Surrogate-model predictions

Pm-3n W(110) on P4/mmm TiAl(110)
functional: ML-estimated r2SCAN+rVV10
ideal work of separation (W_sep): 4.3 J m⁻²